Machine-learning estimates for possibly hypothetical materials (not simulated directly).

According to ML-DFT (r2SCAN), orthorhombic NaTi6Al6V4Pt (Pmmm, #47) has an ε_2^inter(2 eV) of 22.2.
According to ML-hybrid DFT (HSE06), orthorhombic Sr7Zr12Ge3O37 (Pnma, #62) has a n_max − n_min of 0.039.
At the ML-DFT (r2SCAN) level, tetragonal La5Mg2Ga13 (P4/mmm, #123) shows a D(E_F) of 0.386 per eV per atom.
At the ML-r2SCAN+rVV10 level, rhombohedral NaInSe2 (10-14) with an orthorhombic SrZrO3 (010) overlayer shows a minimum distance across the interface d_min of 2.26 Å.
At the ML-DFT (r2SCAN) level, tetragonal ZrAu6Ga (P4/mmm, #123) shows a density ρ of 15.6 g/cm3.
At the ML-r2SCAN+U level, monoclinic Y2BeMnO6 (C2/m, #12) shows an energy offset ΔE to the next same-spin valence band of 0.106 eV.
At the ML-r2SCAN with spin–orbit coupling level, tetragonal BaAg4Se3 (P4/mmm, #123) shows a r2SCAN E_g w/ SOC of 0.30 eV.
At the ML-DFT (r2SCAN) level, amorphous Ni0.5Au0.29P0.21 (remark: a learned potential made the glass) shows a CN_avg of 11.0.
At the ML-DFT (r2SCAN) level, Cu2SiS3 (Cc) shows an elastic constant C44 of 43.5 GPa.
According to ML-r2SCAN+U, tetragonal SrMn5O8 (I-4m2, #119) (T/K = 300) has a κ_lat of 4.0 W/(m K).
At the ML-r2SCAN+rVV10 level, monoclinic MgGeAsP (Cc, #9) shows an elastic constant C13 of 51 GPa.
According to ML-DFT (r2SCAN), rhombohedral Hf9Co3GeMo6S26 (R-3, #148) has a volume per atom of 18.9 A^3/atom.
At the ML-hybrid DFT (HSE06) level, Sr2MnTaO6 (I4/mmm) shows an energy by which FM order is favored over the best competing order of -13 meV per magnetic atom.
According to ML-DFT (r2SCAN), triclinic Zr2Ag14Ge4Pd5 (P1, #1) (remark: probably metallic, and in good metals electrons carry most of the heat) has a minimum lattice contribution to the thermal conductivity of 0.620 W/(m K).
According to ML-DFT (r2SCAN), triclinic IrP3O9 (P-1, #2) has an index of refraction (n) of 1.68.
According to ML-hybrid DFT (HSE06), Sr(BH4)2 (I-42d) has a predicted minimum vertical gap between the valence and conduction bands of 6.97 eV.